ML-DFT (r2SCAN) predicts that Sm2OSeF2 (space group P63/m, No. 176) has a G of 50 GPa.
ML-DFT (r2SCAN) gives VSb2 on an InAs(100) substrate a γ_int of 0.7 J/m².